| Compound | Symmetry | Case | Theory | Remark | Transition level above valence band (0/-1) [eV] |
|---|---|---|---|---|---|
| IrTe6Br3 | R-3c | O on Br's site | ML-r2SCAN+rVV10 with HSE06 band edges | further charges may be stable | 0.48 |
| InMg2CuS4 | I-42m | N-on-S substitution (NS) | ML-HSE06 | further charges may be stable | 1.00 |